Estimates, from a fitted model

Columns: ML-estimated energy gap [electron volts]; ML-estimated dielectric constant; ML-estimated thermal conductivity κ [W/(m K)]; ML-estimated melting point [K]
scandium gallium bromide (ScGaBr6), 3.38 6.5 0.96 628
GaSb0.79P0.21, 0.89 15.3 7.4 1036
GeS0.9Se0.1, 1.55 20.3 1.46 863
Ca0.38Zn0.2945Mn0.0155Ba0.31F2, 7.00 10.4 1.51 1217
cesium dysprosium cadmium sulfide (CsDyCdS3), 3.20 11.2 1.08 1477
Na3MgGaHg4Te8, 1.02 17.4 0.364 869
Sr2MgP2, 1.89 13.6 2.09 1592
Y4Ti(TeO)4 (space group C2/m, monoclinic), 0.20 26.3 1.82 1781
strontium zirconium scandium oxide (Sr3ZrSc4O11), 5.34 25.4 2.61 2404
MnS1.2Te0.8, 1.29 18.7 2.12 1137
niobium magnesium calcium oxide (Nb2Mg2.5Ca0.5O8) (space group P-1, triclinic), 4.30 16.1 2.34 1823
sodium niobium arsenide (Na7NbAs4), 1.27 11.0 1.47 1057
La2SrRu0.04Ir0.96O6, 0.73 19.4 2.31 1983
zirconium titanium sulfide (Zr0.3Ti0.7S3), 1.21 13.3 2.96 1319
Mg2Zn6TeSiS12, 3.04 9.0 1.55 1311
Tl6Cu0.9Cr0.1Te2O10, 2.27 20.9 1.19 959